Estimates for ideal, clean interfaces

Im-3m Li(110) on Fm-3m KH(110); surrogate r2SCAN+rVV10 (remark: this method failed a lab check: work of separation); work of separation (WoS): 0.5 J m⁻²
diiron boride (001) with a Nb3Au(100) overlayer; surrogate r2SCAN+rVV10; work of separation (WoS): 4.6 J m⁻²
P63/mmc AuSn(10-11) on P-62m Pt2Ge(10-10); surrogate r2SCAN+rVV10; work of separation (WoS): 2.2 J m⁻²
ditungsten boride (101) with a dititanium oxide (10-10) overlayer; surrogate r2SCAN+rVV10; work of separation (WoS): 5.5 J m⁻²